{"formula": "CaAgSb", "sg": "Pnma", "case": "Li_Ca defect", "xc": "ML-r2SCAN with HSE06 band edges", "remark": "further charges may be stable", "transition level above valence band (0/-1) [eV]": 0.0}
{"formula": "LiBiO2", "sg": "Pbcm", "case": "(1 0 0) surface, from the bulk band edges", "xc": "ML-r²SCAN", "ionization potential [eV]": 5.2}